ML estimates for possibly hypothetical materials.

At the ML-r2SCAN+rVV10 with HSE06 band edges level, a film of Ag (111) on YAlO3 (010) (orthorhombic perovskite type) shows a Schottky barrier Φ_n of 4.25 eV. According to ML-r2SCAN+rVV10 with HSE06 band edges, a film of Pb (001) on LaPO4 (001) (monazite type) has a Schottky barrier Φ_n of 3.02 eV.